Estimates from a network trained on simulations (not calculations):

1. Al(SO4)(OH) [No. 15]: ML-r2SCAN shifted to the HSE06 gap direct absorption at 589 nm 0.0 per μm
2. AgAuNiF6 [P-31c]: ML-r2SCAN+U shifted to the HSE06 gap direct absorption at 589 nm 33.1 per μm
3. C13H16ClSrN3O3 [No. 2]: ML-r2SCAN+rVV10 shifted to the HSE06 gap direct absorption at 589 nm 0.0 per μm
4. Bi5H11IN2OS [P-1]: ML-r2SCAN+rVV10 shifted to the HSE06 gap direct absorption at 589 nm 1.9 per μm
5. RbYCo2F8 [No. 65]: ML-r2SCAN+U shifted to the HSE06 gap direct absorption at 589 nm 0.0 per μm
6. Y2CrCoF10 [Cm]: ML-r2SCAN+U+rVV10 shifted to the HSE06 gap direct absorption at 589 nm 0.0 per μm
7. N12H5Cl5 [P-1]: ML-r2SCAN+rVV10 shifted to the HSE06 gap direct absorption at 589 nm 0.0 per μm
8. NiSi2O5 [P31c]: ML-r2SCAN+U shifted to the HSE06 gap direct absorption at 589 nm 0.0 per μm